| Formula | Symmetry | Theory | Result |
|---|---|---|---|
| CdKS3Tl3 | Cc | ML-r2SCAN | ε∞ (r2SCAN) 6.94 |
| Mg5Al6SnGe5Se24 | P312 | ML-r2SCAN | ε∞ (r2SCAN) 6.27 |
| Cl2MgO6 | P21 | ML-HSE06 | high-frequency dielectric constant 2.41 |
| CdCo6O24P6Sr2 | P-3 | ML-HSE06, on the structure from r2SCAN+U | optical dielectric constant ε∞ calculated with HSE06 2.94 |
| As2BeHgO7 | P-1 | ML-HSE06 | high-frequency dielectric constant 3.34 |
| BaYCuFeO5 | P4mm | ML-PBEsol+U | high-frequency dielectric constant 6.53 |
| Ga10Mg2S7Sb4Sn2 | I-42m | ML-r2SCAN | ε∞ (r2SCAN) 10.2 |
| Ca2O7Sb2 | Imma | ML-r2SCAN | high-frequency dielectric constant 3.60 |
| Al2As4GeSi | Cmc21 | ML-r2SCAN | ε∞ (r2SCAN) 10.1 |
| GeHfSb6Te12 | P3m1 | ML-r2SCAN | ε∞ (r2SCAN) 26.9 |
| GaInS5Sr2 | Cmc21 | ML-HSE06 | high-frequency dielectric constant 5.34 |
| Lu8O32Ta7V | Aea2 | ML-PBEsol | high-frequency dielectric constant 5.12 |
| As5La7O23 | P1 | ML-r2SCAN | high-frequency dielectric constant 3.57 |
| Al7Sb5Se3 | P3m1 | ML-r2SCAN | ε∞ (r2SCAN) 8.1 |
| LaGdCuGeO6 | P21/m | ML-HSE06, on the structure from r2SCAN+U | high-frequency dielectric constant 4.11 |
| Lu2CaZrTe6 | Ibca | ML-HSE06 | high-frequency dielectric constant 8.7 |